ML-r²SCAN+rVV10 gives a PdTe2 contact to single-layer Bi2Se3 a W_ad (unrelaxed) of 0.3 J m⁻².

ML-HSE06 + spin-orbit coupling predicts that AlP0.9375Sb0.0625/Zn0.375Mg0.625S0.875Se0.125 on GaAs(001) (remark: this method failed a lab check) has a valence band step from Zn0.375Mg0.625S0.875Se0.125 to AlP0.9375Sb0.0625 of 1.5 eV.

ML-r2SCAN predicts that the Sn-Sr-Mn compound Sn6Sr8Mn in P-3m1 has an estimated VBM–CBM gap of 0.0 eV.

ML-r²SCAN+rVV10 with HSE06 band edges predicts that an Ag antisite on the Ge site in Ag3Ge2P6Si3 in I-43m (growth conditions most conducive to defect formation) (remark: further charges may be stable) has a formation energy ΔE_f with the Fermi level at the center of the bandgap of 1.0 eV.

ML-r2SCAN gives a (021)-oriented surface of silver antimonide (Ag2Sb) in Cmc21 a surface energy γ of 0.5 J m⁻².

ML-r²SCAN+U+rVV10 gives N2O7Pt in Imm2 an enthalpy of formation of -0.3 eV per atom.

ML-r²SCAN+rVV10 predicts that amorphous Zn47Ge31Si22 oxide (remark: a learned potential made the glass) has a Young's modulus of 74 GPa.

ML-r2SCAN predicts that magnesium copper phosphide (MgCu2P2) in P-3m1 has a Drude plasma frequency of 5.2 eV.

ML-r²SCAN+rVV10 predicts that the CaHI bilayer (remark: this method failed a lab check) has a W_sep of 0.23 J m⁻².

ML-r2SCAN gives a (111)-oriented surface of Ca3CuGa4Ir2Os in P4/mmm a vacuum work function of 3.5 eV.

ML-r²SCAN+rVV10 with HSE06 band edges predicts that BiFeO3(11-20) deposited on TmOI(001) (remark: 4f levels left out) has a valence band step from TmOI to BiFeO3 of -0.4 eV.

ML-r²SCAN with HSE06 band edges gives a vanadium substitutional on Cu in copper niobium sulfide (CuNbS3) in Pnma (growth conditions most conducive to defect formation) (remark: further charges may be stable) a formation energy ΔE_f with the Fermi level at the center of the bandgap of 0.6 eV.

ML-r²SCAN+rVV10 with HSE06 band edges gives hexagonal BN(0001) deposited on SrHfO3(010) a valence band step from SrHfO3 to BN of -0.2 eV.

ML-r2SCAN predicts that the Cu2As/BP(001) interface has a γ_int of 0.7 J m⁻².

ML-r2SCAN gives a (301)-oriented surface of ruthenium boride (Ru5B2) in P-421m a vacuum work function of 4.8 eV.

ML-r²SCAN+rVV10 with HSE06 band edges predicts that a Nb2CS2 contact to single-layer Bi2Se3 (remark: this method failed a lab check) has a Schottky barrier Φ_n of 0.2 eV.

ML-r²SCAN+D4 predicts that AsCa4I5 in C2/m has an estimated VBM–CBM gap of 2.3 eV.

ML-RPBE gives a (101)-oriented surface of Cu-Ba compound CuBa in P4/mmm a ΔE_ads(HCOO) at the RPBE level of -2.8 eV.

ML-HSE06 predicts that cobalt platinum selenide (CoPt3Se8) in R-3m has an estimated VBM–CBM gap of 0.0 eV.

ML-r2SCAN gives neodymium magnesium sulfide (Nd6MgS8) in Fm-3m a room-temperature resistivity of 27 μΩ-cm.

ML-r²SCAN+rVV10 with HSE06 band edges gives cubic ZnS(110) deposited on HfSe3(001) a valence band step from HfSe3 to ZnS of -0.8 eV.

ML-r²SCAN+rVV10 with HSE06 band edges gives Cu(110)/Pb2O3(100) (remark: this method failed a lab check) a Schottky barrier Φ_n of 0.4 eV.

ML-r²SCAN, quasi-harmonic to first order gives PbZnO3 in R3c an α_V/3 at 300 K (r2SCAN) of 9 ×10⁻⁶ K⁻¹.

ML-r²SCAN with HSE06's shift gives amorphous Zr95Nb5 oxide (remark: a learned potential made the glass; this method failed a lab check) an estimated E_Tauc of 4.7 eV.

ML-r²SCAN+rVV10 gives a (0001)-oriented surface of La-In-Sn compound LaInSn2 in P-3m1 a surface energy γ of 0.6 J m⁻².

ML-r2SCAN gives a-SiO2/(Tb,W)O_x/a-HfO2 (Tb:W = 50:50 in the interlayer) (remark: a learned potential made the glass; this method failed a lab check; the HfO2 is largely crystalline) a ΔVt of -0.23 V.

ML-r²SCAN+rVV10 with HSE06 band edges gives TaN(10-10) (P-6m2)/Pr2O2Te(103) (remark: this method failed a lab check; 4f levels left out) a Schottky barrier Φ_n of 1.9 eV.

ML-r²SCAN+rVV10 with HSE06 band edges gives Ag3AsSe3(11-20) deposited on Xe(100) a valence band step from Xe to Ag3AsSe3 of 3.3 eV.

ML-r²SCAN+U gives a neutral vacant La site in lanthanum iron oxide (LaFeO3) in R-3c (La-rich growth conditions) a formation enthalpy of 11.8 eV.

ML-HSE06 + spin-orbit coupling gives the AlGaP (Al content 81.25%)/InAlP (In content 81.25%) heterojunction grown on Al0.25Ga0.75P(001) (remark: this method failed a lab check) a valence band step from In0.8125Al0.1875P to Al0.8125Ga0.1875P of -0.7 eV.

ML-r2SCAN gives Ni7Bi in P4/mmm an enthalpy of formation of 0.1 eV per atom.

ML-r2SCAN predicts that a (101)-oriented surface of Ti-Ni compound Ti2Ni3 in I4/mmm has a vacuum work function of 3.9 eV.